Estimates, from a fitted model

# ML-estimated longitudinal sound velocity v_L [km/s]; ML-estimated Debye θ [K]; ML-estimated heat of formation [eV/atom]; ML-estimated atomic volume Ω [Å^3]; ML-estimated highest optical phonon frequency [cm⁻¹]
ZnFe2S4: 5.4 340 -0.69 18.2 369
MgZnGe2As4: 4.72 310 -0.27 23 314
Ag0.52Au0.48: 3.39 190 -0.04 16.9 149
Cl5Br: 2.44 140 -0.14 29 485
Sr2CaMg3P4: 6.1 400 -1.2 24 320
I-4 Ag2BeSnSe4: 3.67 200 -0.42 24 482
Be2AlZn2Si4As9: 5.7 400 -0.29 20 528
K2CuSi: 3.54 190 -0.09 31 413
AlTe2: 2.87 180 -0.48 32 345
Zr3GaC2: 6.7 530 -1.0 15.5 593
MgCaO2: 8.6 730 -3.2 11.6 491
Nd2Ca3Cu9P7: 5.3 350 -0.79 16.5 333
Li2RuC5N6O: 4.61 280 -0.16 15.5 2350
Sb3N5: 4.46 320 0.45 14.9 918
Pnma Ag0.1Ba0.9Si2: 4.24 290 -0.45 27 486
V8CoAu: 5.9 420 -0.10 13.8 332